- A15 W, dilute Pt dopant: ML-r2SCAN meta-GGA solution energy referenced to the solute's elemental chemical potential -0.06 eV
- monoclinic TlSbP₂S₆(10-1) (P2₁): ML-r2SCAN+rVV10 E_vac − E_VBM 6.10 eV
- Si₁₋ₓGeₓ (x = 0.375)/In₀.₁₂₅Al₀.₅Ga₀.₃₇₅As heterojunction, pseudomorphic on Si₀.₆₂₅Ge₀.₃₇₅(001): ML-HSE06+SOC (remark: this method failed a lab check) VBO (Si₀.₆₂₅Ge₀.₃₇₅ − In₀.₁₂₅Al₀.₅Ga₀.₃₇₅As) 0.12 eV
- a-Si₂₈.₁Al₃.₅Mg₃.₅O₆₄.₉: ML-r2SCAN meta-GGA (remark: a learned potential made the glass) formation energy E_f -2.93 eV/atom
- Gd4Po3S4 (C2/m), S vacancy: ML-HSE06 hybrid DFT (remark: further charges may be stable) (+/0) CTL above the VBM 1.36 eV
- Sr2AsF7 (C2/c): ML-r2SCAN meta-GGA shear modulus 20.9 GPa
- rhombohedral CoSc₇Cl₁₂ (R-3), neutral Cl vacancy defect, Cl-rich regime: ML-r2SCAN+rVV10 formation energy 4.50 eV
- Ca2EuV2O8 (R-3m): ML-r2SCAN meta-GGA estimated energy band gap 0.04 eV
- hexagonal InGaS₃ (P6₁), Zn substituting for Ga: an ML model of the study of a defect (r2SCAN, against HSE06's band edges) (remark: further charges may be stable) defect formation energy (DFE) with E_F at the center of the band gap, under defect-favoring growth conditions 0.59 eV
- monoclinic Ba₈NbAl₃Si₁₀O₃₅ (C2/c), absolute temperature 300 K: ML-r2SCAN meta-GGA lattice thermal conductivity without isotope scattering 1.57 W/m·K
- Ca0.5Pb0.5HfO3/SrZrO3 on BaTiO3(001): an ML model of a dielectric-dependent hybrid+SOC (remark: this method failed a lab check) VBO (Ca₀.₅Pb₀.₅HfO₃ − SrZrO₃) 1.56 eV
- ZrO₂–Si₃Tc interface: ML-r2SCAN meta-GGA (remark: a learned potential made the glass; this method failed a lab check) Φ_m,eff 3.88 eV
- monoclinic CuWO₄ (P2/c), neutral W vacancy defect, W-rich regime: ML-r2SCAN meta-GGA formation energy 13.06 eV
- HgₓMg₁₋ₓSe (x = 0.3125)/Zn₀.₁₈₇₅Cd₀.₂₅Mg₀.₅₆₂₅S₀.₄₃₇₅Se₀.₁₈₇₅Te₀.₃₇₅ heterojunction, pseudomorphic on InP(001): ML-HSE06+SOC (remark: this method failed a lab check) VBO (Hg₀.₃₁₂₅Mg₀.₆₈₇₅Se − Zn₀.₁₈₇₅Cd₀.₂₅Mg₀.₅₆₂₅S₀.₄₃₇₅Se₀.₁₈₇₅Te₀.₃₇₅) -0.42 eV
- cubic Sr₃Lu₂C₃O₁₂(110) (Ia-3d): ML-r2SCAN meta-GGA E_vac − E_VBM 4.88 eV
- Ta₅Si₃/O-terminated diamond(001) interface: ML-r2SCAN meta-GGA specific interfacial energy -2.11 J/m2